Estimated by a model fitted to DFT

crystal & theory & remark & work of separation [J/m²] \\
\hline
monoclinic NbSb$_2$(10$\bar{1}$)/tetragonal V$_5$Si$_3$(100) stack & ML-r2SCAN+rVV10 & - & 2.71 \\
cubic PdAs$_2$(110)/W(110) [Im$\bar{3}$m] stack & ML-r2SCAN+rVV10 & - & 3.35 \\
P42/mnm MoO2(001) on Pnma TiSi(110) & ML-r2SCAN+rVV10 & - & 2.28 \\
tetragonal CaCrO$_4$(100)/rhombohedral RbLaO$_2$(0001) stack & ML-r2SCAN+rVV10 & - & 0.5 \\
P6/mmm LaCu2(10-10) on I-42d AgGaTe2(110) & ML-r2SCAN+rVV10 & this method failed a lab check: work of separation & 1.63 \\
cubic NbN(100)/rhombohedral SmSI(0001) stack & ML-r2SCAN+rVV10 & this method failed a lab check: work of separation & 0.53 \\
hexagonal Pt$_2$Ge(10$\bar{1}$0)/orthorhombic InOF(011) stack & ML-r2SCAN+rVV10 & this method failed a lab check: work of separation & 1.15 \\
cubic SrTl(111)/cubic Li(111) stack & ML-r2SCAN+rVV10 & - & 1.33 \\
cubic PaN(111)/6H SiC(0001)A stack & ML-r2SCAN+rVV10 & this method failed a lab check: work of separation & 4.37 \\
cubic ZrRu(110)/cubic SiC$_2$N$_4$(111) stack & ML-r2SCAN+rVV10 & this method failed a lab check: work of separation & 1.98 \\
orthorhombic ScGe$_2$(010)/monoclinic BiO$_2$(100) stack & ML-r2SCAN+rVV10 & this method failed a lab check: work of separation & 4.6 \\
tetragonal Ca$_3$BN$_3$(110)/monoclinic As$_2$Te$_3$(100) stack & ML-r2SCAN+rVV10 & - & 0.53 \\
Pm-3m ThTe(100) on Fm-3m Ir(100) & ML-r2SCAN+rVV10 & - & 6.24 \\
cubic VN(100)/orthorhombic KNbO$_3$(100) stack & ML-r2SCAN+rVV10 & this method failed a lab check: work of separation & 0.5 \\
Fd-3m ScNi2(110) on Fm-3m KI(100) & ML-r2SCAN+rVV10 & this method failed a lab check: work of separation & 0.66 \\
tetragonal RuO$_2$(100)/cubic CaS(100) stack & ML-r2SCAN+rVV10 & this method failed a lab check: work of separation & 0.67 \\
cubic ZrW$_2$(100)/trigonal Ag$_2$BaS$_2$(0001) stack & ML-r2SCAN+rVV10 & this method failed a lab check: work of separation & 2.49 \\
cubic Fe(100)/rhombohedral KErS$_2$(10$\bar{1}$4) stack & ML-r2SCAN+rVV10 & this method failed a lab check: work of separation & 1.16 \\
hexagonal YCo$_5$(10$\bar{1}$0)/orthorhombic PdGe(101) stack & ML-r2SCAN+rVV10 & - & 3.47 \\
hexagonal Nb$_5$N$_6$(10$\bar{1}$0)/cubic PrHg(100) stack & ML-r2SCAN+rVV10 & - & 3.67 \\
hexagonal Y$_5$Si$_3$(10$\bar{1}$0)/orthorhombic LaYO$_3$(001) stack & ML-r2SCAN+rVV10 & this method failed a lab check: work of separation & 2.03 \\
hexagonal ZrTe(10$\bar{1}$1)/orthorhombic HfSi(001) stack & ML-r2SCAN+rVV10 & - & 2.21 \\
cubic CdTe(110)/tetragonal ZnF$_2$(110) stack & ML-r2SCAN+rVV10 & - & 0.61 \\
cubic BN(110)/tetragonal MgF$_2$(100) stack & ML-r2SCAN+rVV10 & - & 0.68 \\